Formula; Symmetry; Functional; Remark; Result
In1 N4 V8; I4/m; ML-r2SCAN; -; bulk modulus divided by modulus of rigidity 2.20
Fe1 Hf2 Pt1 Sb2; I-42d; ML-r2SCAN; -; cohesion energy 5.51 eV atom⁻¹
As2 Au1 Sm1; Pnma; ML-r2SCAN; 4f moments left out; total magnetic moment per atom 0.000 μB/atom
Cu1 Ho1 Pt2; P4/nmm; ML-r2SCAN; -; fraction of incident sunlight absorbed by an opaque specimen 40.9 %
Nb2W3O14; R-3m; ML-DD-r²SCANH with spin-orbit coupling; -; DD-r²SCANH Eg(min. direct) − Eg(fundamental) 0.013 eV
Ca3MgIrO6; R-3c; ML-r2SCAN; -; Debye characteristic temperature from the first moment of the phonon spectrum 612 K
Ti3 W1; P2_1/m; ML-r2SCAN; -; imaginary dielectric function ε2 (interband only) at 0.5 eV 103
As1 P4 Rb5 S12; P4_2/m; ML-r²SCAN+rVV10 shifted to the HSE06 gap; -; refractive-index anisotropy at 589 nm 0.105
La2YGa3; P63/mmc; ML-r2SCAN; -; bulk modulus B 58 GPa
Ni1 O5 Sm2 Sr1; P2_1/c; ML-HSE06; -; electronic polarizability αe 15.0 Å³ per formula unit
C11H11AgN2Se3S; P-1; ML-r²SCAN+rVV10; -; elastic tensor component C44 5.8 GPa
Bi1 Ni5; P-62m; ML-r2SCAN; -; min(E_non-FM) − EFM 3 meV per magnetic atom